formula & theory & remark & work of separation W_sep [J m-2] \\
\hline
2L-CrPS₃ & ML-r2SCAN+rVV10 & this method failed a lab check & 0.270 \\
bilayer CrSe2 & ML-r2SCAN+rVV10 & this method failed a lab check & 0.441 \\
bilayer MgCl2 & ML-r2SCAN+rVV10 & this method failed a lab check & 0.168 \\
2L-V₂CS₂ & ML-r2SCAN+rVV10 & this method failed a lab check & 0.401 \\